1. Al4Ag2Mg [I4/mmm, No. 139]: ML-r2SCAN solar absorptance αs (opaque) 24.7 %
2. Rh2Te3 [R-3c, No. 167]: ML-r2SCAN solar absorptance αs (opaque) 47.5 %
3. BiHf5Sb2 [I-4m2, No. 119]: ML-r2SCAN solar absorptance αs (opaque) 46.9 %
4. Sr5Pd5Au2 [C2/m]: ML-r2SCAN solar absorptance αs (opaque) 48.1 %
5. Ga2In3Mg8 [Cmmm, No. 65]: ML-r2SCAN solar absorptance αs (opaque) 33.2 %
6. Chevrel-phase Mo6PrS8: ML-r2SCAN solar absorptance αs (opaque) 61.2 %
7. Zr4Ni2Ge4Bi [C2/m]: ML-r2SCAN solar absorptance αs (opaque) 46.1 %
8. Ga2Pd9Nb [P4/mmm, No. 123]: ML-r2SCAN solar absorptance αs (opaque) 37.6 %